crystal	symmetry	functional	minimum unscreened ħω_p over polarizations [eV]
Ni₁₂IrGe₃	P4/mmm	ML-r2SCAN meta-GGA	2.16
Sr₂Mg₃Pt₂	P6̄m2	ML-r2SCAN meta-GGA	3.58
Sc₄MgIn₅	P4/mmm	ML-r2SCAN meta-GGA	2.97
ZrTi₂Zn₉	Pma2	ML-r2SCAN meta-GGA	2.87